Estimated by a model fitted to DFT

ML-estimated r2SCAN+rVV10 predicts that cobalt(10-11) (P63/mmc) grown on niobium phosphide (001) (I41md) has a work of interfacial separation of 4.4 J/m².
ML-estimated r2SCAN+rVV10 predicts that tantalum(100) (Im-3m) grown on silicon(110) (Fd-3m) (remark: this method failed a lab check: work of separation) has a work of interfacial separation of 4.4 J/m².
ML-estimated r2SCAN+rVV10 predicts that magnesium germanium phosphide (101) (I-42d) grown on thallium indium diselenide (211) (I4/mcm) has a work of interfacial separation of 0.7 J/m².
ML-estimated r2SCAN+rVV10 predicts that Zr3Te(110) (I-4) grown on silicon(110) (Fd-3m) (remark: this method failed a lab check: work of separation) has a work of interfacial separation of 4.2 J/m².
ML-estimated r2SCAN+rVV10 gives a film of magnesium(0001) on germanium dioxide (0001) (quartz structure) (remark: this method failed a lab check: a work of adhesion's change between two substrates) a work of separation (WoS) of 0.4 J/m².
ML-estimated r2SCAN+rVV10 predicts that a film of magnesium(0001) on Ti-terminated lead titanate (100) (tetragonal perovskite structure) (remark: this method failed a lab check: a work of adhesion's change between two substrates) has a work of separation (WoS) of 1.4 J/m².
ML-estimated r2SCAN+rVV10 gives Pnnm PtO2(100) on P42/mnm MgH2(110) a work of interfacial separation of 3.4 J/m².
ML-estimated r2SCAN+rVV10 predicts that Fm-3m ThSe(100) on Pnma CuSbS2(001) (remark: this method failed a lab check: work of separation) has a work of interfacial separation of 2 J/m².
ML-estimated r2SCAN+rVV10 predicts that erbium oxyselenide (0001) (P-3m1) grown on ceria(111) (Fm-3m) has a work of interfacial separation of 2.2 J/m².
ML-estimated r2SCAN+rVV10 predicts that a film of cerium(001) on germanium dioxide (100) (rutile structure) (remark: this method failed a lab check: a work of adhesion's change between two substrates) has a work of separation (WoS) of 4.2 J/m².
ML-estimated r2SCAN+rVV10 predicts that tantalum hemicarbide (01-11) (P-3m1) grown on LuMg(100) (Pm-3m) has a work of interfacial separation of 2.8 J/m².
ML-estimated r2SCAN+rVV10 predicts that a film of zirconium(0001) on dinickel boride (101) (CuAl2 structure) (remark: this method has passed no lab check, and failed one on pairs that react) has a work of separation (WoS) of 4.7 J/m².